# Values estimated by a neural network for materials that may not exist (not simulated directly)

With ML-r²SCAN+rVV10, we obtain for SrRhGe2 [P4/nmm] an unscreened Drude plasma frequency ħω_p of 4.88 eV.
Calculations on Pt<sub>4</sub>Zn<sub>4</sub>Nb<sub>6</sub>La [P4<sub>2</sub>/mmc] with ML-DFT (r2SCAN) yield an unscreened Drude plasma frequency ħω_p of 3.02 eV.
With ML-DFT (r2SCAN), we obtain for SrIrIn3 [Imma] an unscreened Drude plasma frequency ħω_p of 2.78 eV.
With ML-DFT (r2SCAN), we obtain for La<sub>2</sub>Al<sub>4</sub>FeGeRh<sub>3</sub>Au<sub>3</sub> [P-3m1] an unscreened Drude plasma frequency ħω_p of 3.32 eV.
Calculations on Al<sub>12</sub>La<sub>3</sub>Zn [P4/mmm] with ML-DFT (r2SCAN) yield an unscreened Drude plasma frequency ħω_p of 4.59 eV.
With ML-r²SCAN+rVV10, we obtain for Na2Pd2In [P-3m1] an unscreened Drude plasma frequency ħω_p of 5.61 eV.
Calculations on Y<sub>3</sub>SrTe<sub>4</sub> [R-3m] with ML-r²SCAN+rVV10 yield an unscreened Drude plasma frequency ħω_p of 3.85 eV.
Calculations on Ti6Zn5Al [Immm] with ML-DFT (r2SCAN) yield an unscreened Drude plasma frequency ħω_p of 3.61 eV.
Calculations on PtCu5O4 [P4/mmm] with ML-DFT (r2SCAN) yield an unscreened Drude plasma frequency ħω_p of 2.36 eV.
With ML-DFT (r2SCAN), we obtain for IrNi<sub>3</sub>Pd<sub>2</sub> [R-3m] an unscreened Drude plasma frequency ħω_p of 5.35 eV.
Calculations on RhFeTaHf<sub>3</sub> [R-3m] with ML-DFT (r2SCAN) yield an unscreened Drude plasma frequency ħω_p of 3.82 eV.
With ML-DFT (r2SCAN), we obtain for GaAuY [P-62m] an unscreened Drude plasma frequency ħω_p of 3.58 eV.
With ML-DFT (r2SCAN), we obtain for Ga<sub>2</sub>IrRh<sub>5</sub>Y<sub>2</sub> [P4/mbm] an unscreened Drude plasma frequency ħω_p of 3.00 eV.
With ML-DFT (r2SCAN), we obtain for NiFe<sub>16</sub>Ga<sub>4</sub>Mn<sub>3</sub> [Cmmm] an unscreened Drude plasma frequency ħω_p of 4.15 eV.
Calculations on BaPdZn3 [Pm-3m] with ML-DFT (r2SCAN) yield an unscreened Drude plasma frequency ħω_p of 3.42 eV.
With ML-DFT (r2SCAN), we obtain for Ti<sub>3</sub>MnBiSbPt<sub>8</sub> [P-62m] an unscreened Drude plasma frequency ħω_p of 2.75 eV.
With ML-DFT (r2SCAN), we obtain for Cr<sub>4</sub>YS<sub>5</sub> [I4/mmm] an unscreened Drude plasma frequency ħω_p of 2.55 eV.
Calculations on Y5NiAg4 [P4/mmm] with ML-DFT (r2SCAN) yield an unscreened Drude plasma frequency ħω_p of 4.78 eV.
Calculations on LaBaPd [P21/m] with ML-DFT (r2SCAN) yield an unscreened Drude plasma frequency ħω_p of 2.58 eV.
Calculations on Zn<sub>5</sub>Ge<sub>3</sub>S [P6<sub>3</sub>/mcm] with ML-DFT (r2SCAN) yield an unscreened Drude plasma frequency ħω_p of 3.73 eV.
With ML-DFT (r2SCAN), we obtain for Sn<sub>6</sub>AuGd<sub>2</sub>B<sub>4</sub> [R-3m] an unscreened Drude plasma frequency ħω_p of 3.57 eV.
With ML-DFT (r2SCAN), we obtain for SrZrTaIr2 [Pmm2] an unscreened Drude plasma frequency ħω_p of 3.20 eV.
Calculations on Ir<sub>2</sub>Pd<sub>6</sub>Nb [C2/m] with ML-DFT (r2SCAN) yield an unscreened Drude plasma frequency ħω_p of 4.16 eV.
With ML-DFT (r2SCAN), we obtain for CeAsTe [Pnma] an unscreened Drude plasma frequency ħω_p of 1.19 eV.